Rough figures, taken from calculations and perturbed at random.

For the Te impurity in Co at T = 800 K, the approximate r2SCAN GB segregation free energy is -0.89 eV.
System: Cr in Ni at 650 K; functional: approximate r2SCAN; GB segregation free energy: -0.18 eV.
The approximate r2SCAN value of the GB segregation free energy for the Li impurity in Ti at T = 550 K is about -0.4 eV.
Note on Tc in Al at 450 K: GB segregation free energy with approximate r2SCAN is -0.2 eV.
